# Properties predicted by machine learning

When LiCaP3O9 (space group P-1) is calculated with ML-r2SCAN, the electronic part of the relative permittivity (εel) is 2.5.
When Zn3GaAlO6 (space group R3m) is calculated with ML-HSE06, the electronic part of the relative permittivity (εel) is 3.5.
When Sr2ZnB6O12 (space group P-1) is calculated with ML-HSE06, the electronic part of the relative permittivity (εel) is 2.6.
When LaCuOSe (space group P4/nmm) is calculated with ML-r2SCAN and HSE06, the electronic part of the relative permittivity (εel) is 6.4.
When Ca3CoScO6 (space group R-3c) is calculated with ML-HSE06, the electronic part of the relative permittivity (εel) is 4.1.
When HoVSnP2O11 (space group I41/amd) is calculated with ML-r2SCAN, the electronic part of the relative permittivity (εel) is 3.7.
When BaPd2F6 (space group I4/mmm) is calculated with ML-r2SCAN, the electronic part of the relative permittivity (εel) is 3.6.
When CuGe2BP4 (space group I-42m) is calculated with ML-r2SCAN, the r2SCAN high-frequency relative permittivity is 14.
When Sc7AlZn4O16 (space group Pm) is calculated with ML-r2SCAN, the r2SCAN high-frequency relative permittivity is 4.1.
When K3Bi2SbTe3Se3 (space group Cc) is calculated with ML-HSE06, the electronic part of the relative permittivity (εel) is 10.
We ran ML-HSE06 on Na3Li4Ag2As3 (space group Cc) and found that its electronic part of the relative permittivity (εel) is 9.
We ran ML-HSEsol on AlBTe2S (space group Pbam) and found that its electronic part of the relative permittivity (εel) is 6.6.